Surrogate-model predictions

## cubic carbon (Fd-3m), S_i migration, diamond-cubic, q = -2
ML-HSE06 results
migration barrier: 3.49 eV